Task: estimate the ML-r²SCAN result for Y8NiSe3O4 (space group R-3m).
Answer: states at Fermi level 0.33 per eV per atom

Q: What does ML-r²SCAN give for Al₂Pu₃Ti₃ (space group Pmmm)?
A: The spin polarisation of current is -30 %.

Task: estimate the ML-r²SCAN result for ferroelectric KDP (KH₂PO₄).
Answer: largest thickness coupling k2 0.4 %

Task: estimate the ML-r²SCAN result for Ca2BiTaO6 (space group P63mc).
Answer: Debye temperature 310 K